# Learned estimates of DFT results

[ML-r²SCAN+rVV10] MoHg2S4 (C2/c): highest long-wavelength LO phonon frequency ωLO = 452 cm^-1
[ML-r2SCAN meta-GGA] TaSn4N4 (I4/m): percentage of solar radiation absorbed by an opaque slab = 52.9 %
[ML-r²SCAN+rVV10] Sn2Ni2Ba6SeN2 (Pmmm): 550 nm reflectance = 35.5 %
[ML-r2SCAN meta-GGA] Ca2EuF6 (I4/mmm), at 300 K: lattice component of thermal conductivity (κl) = 4.1 W/m-K